Approximate values: calculated results with some random noise added.

Based on approximate r²SCAN, the solute segregation energy at the strongest trapping site for Pd in Ni at 550 K is estimated at -0.5 eV.
Estimated solute segregation energy at the strongest trapping site for the Ti(vanadium) alloy at 600 K (approximate r²SCAN): -0.54 eV.
Modelling the Ir(Zn) alloy at 900 K with approximate r²SCAN, one finds that the solute segregation energy at the strongest trapping site is -0.35 eV.
At the approximate r²SCAN level, the solute segregation energy at the strongest trapping site for the Cu(Li) alloy at 800 K is 0.0 eV.
With approximate r²SCAN, the solute segregation energy at the strongest trapping site for the Ni(Mg) alloy at 600 K is about -0.67 eV.
Estimated solute segregation energy at the strongest trapping site for the Au(Zr) alloy at 450 K (approximate r²SCAN): -0.44 eV.
